Estimates from a network trained on simulations for materials that may not exist (not calculations):

With ML-HSE06 hybrid DFT, we obtain for K2TlFe3B2O10 in C2/c an electronic permittivity of 3.5.
Calculations on BaSnTi2O6 in I4mm with ML-r2SCAN meta-GGA yield an electronic permittivity by r2SCAN of 5.4.
With ML-r2SCAN meta-GGA, we obtain for Ba3CaLa6Y2Te16 in P2/c an electronic permittivity by r2SCAN of 7.1.
Calculations on Pb2GeTe3 in P3m1 with ML-HSE06 hybrid DFT yield an electronic permittivity of 26.